Surrogate-model predictions

Formula & Theory & Remark & Work of separation [J/m²] \\
\hline
cubic Co2FeAl(111)/orthorhombic La3TaO7(110) junction & ML-predicted r2SCAN+rVV10 & this method failed a lab check: work of separation & 1.86 \\
cubic copper(100)/orthorhombic scandium digermanide (021) junction & ML-predicted r2SCAN+rVV10 & - & 2.83 \\
cubic silver(110)/cubic NdHg(110) junction & ML-predicted r2SCAN+rVV10 & - & 1.85 \\
cubic lanthanum antimonide (100)/tetragonal Cr5B3(112) junction & ML-predicted r2SCAN+rVV10 & - & 2.45 \\
cubic copper(110)/cubic strontium oxide (100) junction & ML-predicted r2SCAN+rVV10 & this method failed a lab check: work of separation & 1.42 \\
trigonal zirconium ditelluride (0001)/tetragonal SrNb4O6(001) junction & ML-predicted r2SCAN+rVV10 & - & 1.05 \\
trigonal silicon ditelluride (0001)/orthorhombic lanthanum rhodate (110) junction & ML-predicted r2SCAN+rVV10 & this method failed a lab check: work of separation & 1.06 \\
orthorhombic zirconium digermanide (010)/tetragonal copper indium telluride (001) junction & ML-predicted r2SCAN+rVV10 & this method failed a lab check: work of separation & 1.63 \\
tetragonal iron platinum (100)/cubic NbRh3(111) junction & ML-predicted r2SCAN+rVV10 & - & 4.22 \\
R-3m LiCoO2(0001) on Ibam SiSe2(100) & ML-predicted r2SCAN+rVV10 & - & 0.24 \\
iridium(111)/N-terminated tungsten carbide-structured tantalum nitride (0001) interface & ML-predicted r2SCAN+rVV10 & this method has passed no lab check, and failed one on pairs that react & 2.52 \\
P-3m1 La2O3(0001) on C2/c LaNbO4(110) & ML-predicted r2SCAN+rVV10 & - & 1.1 \\
cubic iridium(111)/cubic gold(111) junction & ML-predicted r2SCAN+rVV10 & - & 3.26 \\
tetragonal CuMnAs(001)/orthorhombic Y4C5(010) junction & ML-predicted r2SCAN+rVV10 & - & 2.59 \\
tetragonal Zr3Si(100)/rhombohedral molybdenum disulfide (0001) junction & ML-predicted r2SCAN+rVV10 & this method failed a lab check: work of separation & 1.69 \\
trigonal dititanium oxide (10-10)/trigonal SrMg2Sb2(10-11) junction & ML-predicted r2SCAN+rVV10 & this method failed a lab check: work of separation & 1.73 \\
cubic cesium lead bromide (100)/tetragonal tin monoxide (001) junction & ML-predicted r2SCAN+rVV10 & - & 0.31 \\
orthorhombic calcium metaniobate (100)/rhombohedral RbDyO2(0001) junction & ML-predicted r2SCAN+rVV10 & - & 1.11 \\
cubic TiW(100) [bcc (100)]/orthorhombic YGe(111) junction & ML-predicted r2SCAN+rVV10 & - & 2.84 \\
P42/mnm IrO2(110) on P4/mbm YB4(001) & ML-predicted r2SCAN+rVV10 & - & 4.86 \\
tetragonal Hf5Te4(110)/monoclinic bismuth vanadate (010) junction & ML-predicted r2SCAN+rVV10 & this method failed a lab check: work of separation & 1.35 \\
hexagonal carbon(0001)/orthorhombic barium germanate (001) junction & ML-predicted r2SCAN+rVV10 & this method failed a lab check: work of separation & 0.36 \\
orthorhombic YGe3(010)/tetragonal copper gallium diselenide (101) junction & ML-predicted r2SCAN+rVV10 & this method failed a lab check: work of separation & 1.69 \\
cubic PdCu3(110)/cubic ruthenium aluminide (110) junction & ML-predicted r2SCAN+rVV10 & - & 3.53 \\
hexagonal chromium aluminum carbide (10-10)/tetragonal Ba2ZrS4(110) junction & ML-predicted r2SCAN+rVV10 & this method failed a lab check: work of separation & 0.92 \\
rhombohedral diyttrium carbide (0001)/orthorhombic copper germanide (001) junction & ML-predicted r2SCAN+rVV10 & - & 2.76 \\
Im-3m Cr(111) on F-43m BeTe(111)B & ML-predicted r2SCAN+rVV10 & this method failed a lab check: work of separation & 2.04 \\
cubic Co2MnAl(111)/orthorhombic Ru5Si3(010) junction & ML-predicted r2SCAN+rVV10 & - & 4.78 \\
P63/mmc Cd(0001) on Fd-3m ZrMo2(110) & ML-predicted r2SCAN+rVV10 & - & 2.77 \\
cubic zirconia(110)/cubic cesium hydride (110) junction & ML-predicted r2SCAN+rVV10 & - & 1.26 \\
P63/mmc Co(10-11) on P-3m1 Sb2Te(0001) & ML-predicted r2SCAN+rVV10 & - & 1.58 \\
I41md TaAs(103) on Fd-3m Si(110) & ML-predicted r2SCAN+rVV10 & this method failed a lab check: work of separation & 1.77 \\